At the ML-r²SCAN+rVV10 level, Al3Sc(111) on Li2SiO3(100) (lithium metasilicate structure) (remark: this method failed a lab check) shows an interfacial work of separation of 0.51 J/m2.